Estimates from a network trained on simulations for known or invented materials (not first-principles results)

ML-DFT-r2SCAN gives a neutral Ge vacancy in Fe6ZnGe (P-6m2) (Ge-rich) an energy of formation of 2.2 eV.

ML-DFT-r2SCAN predicts that a neutral N vacancy in Hf2Bi2N (R-3m) (N-rich) has an energy of formation of 4.0 eV.

ML-DFT-r2SCAN gives V_Co⁰ in Ho₃SnCo₄ (P6̄2c) (in the cobalt-rich limit) an energy of formation of 0.6 eV.

ML-DFT-r2SCAN predicts that V_Au⁰ in Ca₆Au₅P (Cmmm) (in the gold-rich limit) has an energy of formation of 1.2 eV.

ML-r2SCAN+rVV10 predicts that V_As⁰ in Zn₂SiAs₂Se (I4̄m2) (in the arsenic-rich limit) has an energy of formation of 3.0 eV.

ML-DFT-r2SCAN gives V_Ba⁰ in Ba₃NiRu₂O₉ (P3̄m1) (in the barium-rich limit) an energy of formation of 8.6 eV.

ML-DFT-r2SCAN gives V_N⁰ in SrCaN (R3m) (in the nitrogen-rich limit) an energy of formation of 2.6 eV.

ML-DFT-r2SCAN gives a neutral O vacancy in Ca2YRuO6 (P21/c) (O-rich) an energy of formation of 4.2 eV.

ML-DFT-r2SCAN gives a neutral Te vacancy in RbCa3Ti2Te5O3 (I4cm) (Te-rich) an energy of formation of 0.5 eV.

ML-DFT-r2SCAN predicts that a neutral Bi vacancy in Zr2Ti5Zn2Bi3Pt3 (P1) (Bi-rich) has an energy of formation of 3.4 eV.

ML-DFT-r2SCAN predicts that V_Sc⁰ in ScRhPdSi₂ (I4̄m2) (in the scandium-rich limit) has an energy of formation of 3.7 eV.

ML-r2SCAN+U predicts that V_Fe⁰ in NiFe₃O(PO₄)₃ (P2₁/m) (in the iron-rich limit) has an energy of formation of 8.6 eV.